# Machine-learning estimates for possibly hypothetical materials (not simulated directly)

Within ML-r²SCAN+rVV10, a stack of two V2NiSe4 monolayers (remark: this method failed a lab check) is found to have a separation energy per unit area of 0.375 J m⁻².

BiSc3Ti5O16 (space group C2/m, #12) was studied in ML-DD-r²SCANH with spin-orbit coupling, where its predicted bandgap energy equals 3.91 eV.

TaSi2 on ZnS(001) was studied in ML-r2SCAN, where its interface energy equals 1.51 J m⁻².

Within ML-PBEsol, La2YBi3 (space group Immm, #71) is found to have a bulk resistivity at room temperature of 34.7 μΩ cm.

EuSi2 on GaN(000-1) was studied in ML-r2SCAN, where its interface energy equals 0.65 J m⁻².

MgIrPt (space group Ama2, #40) was studied in ML-r2SCAN, where its rigidity modulus equals 83 GPa.

Ba2Hf2Ge3O12 (space group P2_1, #4) (at T = 300 K) was studied in ML-r2SCAN, where its κ_lat without phonon-isotope scattering equals 1.70 W/(m·K).

Sr4CaTi6Nb2O22 (space group P-1) was studied in ML-r²SCAN+U, where its average electron effective mass equals 1.00 m_e.